formula; method; remark; conduction band offset ΔE_c (positive if lower in the semiconductor) [eV]
a-Al0.7Zr0.3O1.65 gate dielectric on GaN; ML-r2SCAN with hybrid band edges; "a learned potential made the glass; this method failed a lab check"; 2.24